# Output of a DFT surrogate for possibly hypothetical materials

ML-r2SCAN+rVV10 with HSE06 band edges run on CoAl(110) on top of Sr-terminated SrSnO3(010) finished: n-type barrier height = 0.22 eV
ML-r2SCAN+rVV10 with HSE06 band edges run on TiAl(101) on top of Zr-terminated CaZrO3(010) finished: n-type barrier height = 1.56 eV
ML-r2SCAN+rVV10 with HSE06 band edges run on Rh(111) on top of HfGeO4(112) finished: n-type barrier height = 3.10 eV
ML-r2SCAN+rVV10 with HSE06 band edges run on Pt(001) on top of KBr(001) finished: n-type barrier height = 2.69 eV
ML-r2SCAN+rVV10 with HSE06 band edges run on Ag(111) on top of MgGa2O4(001) finished: n-type barrier height = 1.55 eV
ML-r2SCAN+rVV10 with HSE06 band edges run on Ga(010) on top of MgF2(100) finished: n-type barrier height = 2.91 eV
ML-r2SCAN+rVV10 with HSE06 band edges run on Ru(0001) on Ca-ended CaTiO3(010) (orthorhombic perovskite structure) finished: n-type barrier height = 1.05 eV
ML-r2SCAN+rVV10 with HSE06 band edges run on TiN(001) on PbO(001) (litharge structure) finished: n-type barrier height = 0.05 eV
ML-r2SCAN+rVV10 with HSE06 band edges run on Rh(001) on top of Li2O(111) finished: n-type barrier height = 4.39 eV
ML-r2SCAN+rVV10 with HSE06 band edges run on Ru(0001) on Pb-ended PbTiO3(100) (tetragonal perovskite structure) finished: n-type barrier height = 1.05 eV
ML-r2SCAN+rVV10 with HSE06 band edges run on Co(0001) on top of CaF2(111) finished: n-type barrier height = 3.79 eV
ML-r2SCAN+rVV10 with HSE06 band edges run on In(101) on top of BaSO4(001) finished: n-type barrier height = 3.70 eV